amorphous Ag4Te96; ML-r²SCAN+rVV10 (remark: a learned potential made the glass); modulus of elasticity in tension 21.2 GPa
amorphous SiO2/HfO2 with a mixed-oxide dipole layer (50% Mo, 50% Ge); ML-r2SCAN (remark: a learned potential made the glass; this method failed a lab check; the HfO2 is largely crystalline); ΔVt -0.181 V
Mg2O6TaY (Pc); ML-r2SCAN; bulk modulus B0 161 GPa
glassy cobalt-iron-boron (59 at.% Co, 23 at.% Fe and 18 at.% B); ML-r2SCAN (remark: a learned potential made the glass); per-atom formation energy 0.02 eV per atom
amorphous Fe58P27Mo15; ML-r2SCAN (remark: a learned potential made the glass); density (d) 7.36 g/cm³
BaLiTe3Y (Cmcm); ML-r²SCAN+rVV10 (remark: without LO-TO splitting); highest Γ-point phonon frequency 305 cm^-1
N4Ti3Zr (R-3m); ML-r2SCAN; formation enthalpy -1.91 eV per atom
AlxHo1−xN (x = 0.9) on a GaN substrate; ML-r²SCAN with hybrid band edges (remark: a learned potential made the glass; this method failed a lab check; 4f levels left out); ΔEc (Al0.9Ho0.1N1 minus GaN) 0.90 eV
C4H6O3 (P21/c); ML-r2SCAN; high-frequency dielectric constant ε∞ (r2SCAN) 2.39
CaGd4Bi4O13 (C2/m), (110) surface, from the bulk band edges; ML-HSE06; IP 5.27 eV
MoN2 (Fd-3m), missing N atom; ML-DD-RSH-CAM (remark: further charges may be stable); transition level ε(0/+) measured from the VBM 1.29 eV
Pm-3m RuAl(111) on F-43m CdS(110); ML-r²SCAN+rVV10 (remark: this method failed a lab check); work of separation 2.32 J/m2
Fe2B(101)/BAs(110) contact; ML-r²SCAN+rVV10 with HSE06 band edges (remark: this method failed a lab check); electron injection barrier 1.30 eV
F5Fr (P63/mmc); ML-r2SCAN; formation enthalpy -0.88 eV per atom
Au8S16Sc7Y (R-3m); ML-r²SCANh; formation enthalpy -1.44 eV per atom
CCoGd (P42/mmc), (201) slab; ML-r2SCAN; WF 3.19 eV
In3Se4 (I-43d); ML-r2SCAN; ħω_p 2.95 eV
BaNi2Te (R-3m); ML-r2SCAN; formation enthalpy -0.52 eV per atom
BaAl2O4(0001) on top of AlPO4(0001); ML-r²SCAN+rVV10 (remark: this method failed a lab check); work of separation 3.19 J/m2
non-crystalline Ta-Te-O-N (cation ratio Ta:Te = 70:30, N/(N+O) = 0.08); ML-HSE06 (remark: a learned potential made the glass); predicted band gap Eg including band-tail states 3.65 eV
arsenic-phosphorus-nitrogen-tellurium glass (23 at.% As, 6 at.% P, 43 at.% N and 28 at.% Te); ML-r2SCAN (remark: a learned potential made the glass); total dielectric constant (electronic + ionic) 19.2
arsenic-tellurium-selenium glass (24 at.% As, 22 at.% Te and 54 at.% Se); ML-r²SCAN+D3 (remark: a learned potential made the glass); ΔE_form 0.04 eV per atom
amorphous Te68Nb32 oxide; ML-r²SCAN with HSE06's shift (remark: a learned potential made the glass; this method failed a lab check); predicted Tauc optical gap 3.58 eV
amorphous B75H17Cu8 at 2.289 g/cm³; ML-r²SCAN+rVV10 (remark: a learned potential made the glass); modulus of elasticity in tension 273 GPa